{"compound": "BaAgScSe2S", "space_group": "Cmcm", "system": "(111) surface", "method": "ML-DFT (r2SCAN)", "ionization energy [eV]": 4.7}